Estimated by a model fitted to DFT

According to surrogate HSE06, the first-neighbour pair formed by a single Zn atom replacing Si and the O monovacancy in zircon, ZrSiO4 has a binding energy for E_F pinned at mid-gap of 2.84 eV.
At the ML-estimated HSE06 level, a complex of substitutional La on the Si sublattice and Zr in place of one Si atom in β-Si3N4 (remark: shallow levels aren't counted) shows a ε(+1/0) referenced to the valence band edge of 0.66 eV.
According to ML-estimated HSE06, Ti at a Ge site beside a N atom occupying an O site in rutile GeO2 [P42/mnm] (remark: shallow levels aren't counted) has a transition level for 0/-1 relative to the VBM of 2.17 eV.
According to ML-estimated HSE06, fluorine substituting for oxygen next to strontium in place of one silicon atom in α-quartz SiO2 [P3221] has an energy released by the reaction F_O(+1) + Sr_Si(+1) → F_O–Sr_Si(+2) of 1.67 eV.
According to estimated HSE06, one Al atom in place of a host Zr atom next to a single Ge atom replacing Zr in HfZrO4 [Pc] (an ordered alloy) has a binding energy (positive if they attract) (Al_Zr(0) + Ge_Zr(+1) → Al_Zr–Ge_Zr(+1)) of 0.5 eV.
According to ML-predicted HSE06, B substituting for Zn paired with Ge at a Ga site in InGaZnO4 [P2/m] (an ordered alloy) has a neutral-state association energy of -0.26 eV.
At the estimated HSE06 level, the nearest-neighbour configuration of the C-on-Si substitution and interstitial Li in 4H-SiC shows a Fermi-level-dependent binding energy at the valence band's top of 0.56 eV.
At the surrogate HSE06 level, Y-site Sr with an adjacent Y vacancy in charge state -4 in Y2O3 (bixbyite) shows a migration barrier of 2.75 eV.
At the surrogate HSE06 level, a complex of a single H interstitial and substitutional C on the Sb site at nearest-neighbour separation in zinc-blende GaSb [F-43m] shows an association energy for C_Sb(-1) + H_i(+1) → C_Sb–H_i(0) of 1.33 eV.
At the ML-estimated hybrid DFT (HSE06) level, vanadium (V, which isn't a vacancy) on Si's site next to interstitial Cr in diamond cubic Si [Fd-3m] shows a complex binding energy (vanadium_Si′ + Crᵢ• -> (vanadium_Si–Crᵢ)×, positive if bound) of 1.21 eV.
According to ML-predicted HSE06, Si at a site normally held by Ge adjacent to a single Cl atom replacing Ge in germanium (remark: shallow levels aren't counted) has a +3/+2 ionization level above the VBM of 0.01 eV.
According to ML-estimated HSE06, Ag on In's site next to Ni on In's site in bixbyite In2O3 (remark: shallow levels aren't counted) has a -1/-2 charge-state transition energy above the VBM of 1.78 eV.
According to ML-predicted HSE06, substitutional Ti on the Sc site and a single O vacancy side by side in cubic Sc2O3 has an energy gain upon Ti_Sc(+1) + v_O(+2) → Ti_Sc–v_O(+3) of -0.25 eV.
According to estimated HSE06, Li substituting for Be paired with an O vacancy in wurtzite BeO [P63mc] has a binding energy evaluated at the valence band's top of 1.41 eV.
At the estimated HSE06 level, an In_Hf substitution paired with a potassium atom at an interstitial site in monoclinic HfO2 [P21/c] shows a complex binding energy with E_F at the conduction band's bottom of 0.5 eV.
At the estimated HSE06 level, substitutional Sn on the Cu site next to Sn at a site normally held by Cu in Cu2O [Pn-3m] shows a binding energy when E_F lies at the conduction band's bottom of 0.15 eV.
According to surrogate HSE06, substitutional iron on the indium sublattice beside an Al_In substitution in In0.5Ga0.5As, with In and Ga in alternate (001) planes (the real alloy is mostly random) has a fixed-charge binding energy (q = 0) of -0.02 eV.
At the ML-DFT-r2SCAN level, Ir-vacancy-assisted migration of Ir-site vanadium in fcc Ir shows a migration barrier of 2.31 eV.
At the estimated HSE06 level, gallium on the titanium site next to an extra, interstitial sodium atom in rutile TiO2 [P42/mnm] shows a binding energy (positive if they attract) (Ga_Ti(-1) + Na_i(+1) → Ga_Ti–Na_i(0)) of 0.16 eV.
At the ML-HSE06 level, a complex of a Mg atom occupying a Mo site and Sn substituting for Mo in bulk 2H-MoS2 (remark: shallow levels aren't counted) shows a transition level for -1/-2 relative to the VBM of 0.58 eV.
At the surrogate HSE06 level, the B_In-Ga_P pair in zinc-blende InP (remark: shallow levels aren't counted) shows a ε(0/-1) above the valence band maximum of 0.92 eV.
According to ML-HSE06, a vacancy of Ce next to interstitial C in fluorite CeO2 has a binding energy (positive if they attract) (v_Ce(-2) + C_i(+4) → v_Ce–C_i(+2)) of 4.04 eV.
According to surrogate r2SCAN, migration of interstitial iodine in Ga2O3 [C2/m] (β-phase, charge -1) has a migration barrier of 0.87 eV.
At the ML-predicted HSE06 level, substitutional As on the Ga sublattice paired with interstitial Na in zinc-blende GaAs (remark: shallow levels aren't counted) shows a position of the +2/+1 level above the VBM of 0.26 eV.
At the surrogate HSE06 level, carbon replacing a selenium atom paired with a nickel interstitial in zinc-blende ZnSe (remark: shallow levels aren't counted) shows a E(-1/-2) − E_VBM of 1.77 eV.
According to ML-estimated HSE06, Sr substituting for Sn in the first coordination shell of a single Cr interstitial in rutile SnO2 [P42/mnm] (remark: shallow levels aren't counted) has an energy of the +1/0 transition below the conduction band bottom of 0.49 eV.
At the surrogate r2SCAN level, Ge substituting Zn and migrating via a Zn vacancy carrying total charge -2 in ZnS [F-43m] (zinc-blende) shows a migration energy of 1.64 eV.
At the ML-predicted HSE06 level, migration of interstitial iron in SnO [P4/nmm] (tetragonal, charge +2) shows a hopping barrier for long-range diffusion of 0.63 eV.
According to ML-estimated r2SCAN, the +3 state of mobile interstitial Mo in HfSiO4 [I41/amd] (zircon-type) has an energy barrier for diffusion (excluding formation) of 1 eV.
At the ML-predicted HSE06 level, Y on Ga's site next to a vacancy of Ga in wurtzite GaN [P63mc] shows a defect-pair binding energy for Y_Ga(0) + v_Ga(0) → Y_Ga–v_Ga(0) of 0.57 eV.
At the estimated HSE06 level, Cl on N's site next to Ga on Al's site in wurtzite AlN shows a binding energy associated with Cl_N(0) + Ga_Al(0) → Cl_N–Ga_Al(0) of 0.67 eV.
At the ML-estimated HSE06 level, sodium replacing a zinc atom next to interstitial chromium in wurtzite ZnO shows a binding energy for E_F pinned at the conduction band's bottom of 0.7 eV.